# Estimates from a network trained on simulations

[ML-HSE06+SOC] In0.5Al0.25Ga0.25P/AlAs1−xPx (x = 0.9375) heterojunction on a (001) AlP substrate (remark: this method failed a lab check): Ev(In0.5Al0.25Ga0.25P) - Ev(AlAs0.0625P0.9375) = 0.56 eV
[ML-r2SCAN+rVV10] La6NbIn2Se7O in Pmm2: rigidity modulus = 29.8 GPa
[ML-r2SCAN meta-GGA] rubidium zinc mercury oxide Rb4Zn3Hg9O14 in P212121: E_form = -0.92 eV per atom
[ML-r2SCAN+rVV10 with HSE06 band edges] NiAl(110) [Pm-3m] on HfS2(0001) [P-3m1] (remark: this method failed a lab check): Schottky barrier height for electrons = 0.21 eV
[ML-r2SCAN meta-GGA] Ti5Si2Sb in R-3: rigidity modulus = 84 GPa
[ML-r2SCAN+rVV10] C4H9Gd5La2O15 in Cc: hole eff. mass = 10.1 mₑ
[ML-r2SCAN meta-GGA] bcc Hf, dilute Co solute: heat of solution with respect to the pure elemental solute = 0.62 eV
[ML-r2SCAN meta-GGA] Ba4Al6O12Te in I-43m: low-frequency dielectric constant = 10.5
[an ML model of a dielectric-dependent hybrid+SOC] SrHfxSn1−xO3 (x = 0.75)/AgNbO3 heterojunction on a (001) NdScO3 substrate (remark: this method failed a lab check): Ec(AgNbO3) - Ec(SrHf0.75Sn0.25O3) = -3.12 eV
[ML-r2SCAN+U+rVV10] thallium vanadium bromide Tl6VBr8 in Fm-3m: estimated band gap Eg = 1.88 eV
[ML-r2SCAN+rVV10] amorphous Ge7As60Se33 (remark: a learned potential made the glass): ρ = 4.53 g/cm³
[ML-r2SCAN+rVV10] CsFeSe2 in C2/c (remark: without LO-TO splitting): highest optical phonon frequency at Γ = 302 cm^-1
[ML-r2SCAN+U+rVV10] manganese oxide MnO2 in Pc, (010) face: surface energy = 1.61 J/m^2
[ML-r2SCAN meta-GGA] BaCaSn2 intermetallic in Cmcm: bulk modulus K = 33.8 GPa
[ML-r2SCAN meta-GGA] RhMg2 in Cmce, (001) surface: electron work function = 3.61 eV
[ML-r2SCAN with HSE06's shift] melt-quenched amorphous Hf0.64B0.36O1.15N0.45 (remark: a learned potential made the glass; this method failed a lab check): estimated Tauc gap = 4.05 eV
[ML-r2SCAN meta-GGA] strontium magnesium molybdenum oxide SrMgMo4O14 in P-1: estimated band gap Eg = 3.70 eV
[an ML model of a dielectric-dependent hybrid+SOC] β-Al0.25In0.25Ga1.5O3/β-(AlxGa1−x)2O3 (x = 0.25) heterojunction on a (010) β-Al0.5In0.5GaO3 substrate (remark: this method failed a lab check): Ev(β-Al0.25In0.25Ga1.5O3) - Ev(β-Al0.5Ga1.5O3) = -0.08 eV
[ML-r2SCAN meta-GGA] Ba5V3O12F in P63/m: rigidity modulus = 27.8 GPa
[an ML model of the bands' velocities (r2SCAN, with PBEsol's spin-orbit correction)] Li3Ga7 intermetallic in R-3m: r2SCAN plasma frequency = 5.54 eV
[ML-r2SCAN with HSE06 band edges] Cs2Na2V4TeO15 in R-3, substitutional C impurity at the O site (remark: further charges may be stable): trap level Et − Ev (1+/0) = 3.20 eV
[ML-r2SCAN+rVV10] melt-quenched amorphous ZnO-In2O3-SiO2 (molar ratio 71.8:10.5:17.7) (remark: a learned potential made the glass): formation energy per atom (E_form) = -1.89 eV per atom
[ML-r2SCAN+rVV10] potassium silver protactinium telluride KAgPaTe3 in Cmcm, (110) face: ionization potential (IP) = 3.42 eV
[ML-r2SCAN meta-GGA] crystalline Ir3Ni on an amorphous HfO2 substrate, interfacial oxygen 4.5 nm⁻² (remark: a learned potential made the glass; this method failed a lab check): effective gate work function φm,eff = 5.55 eV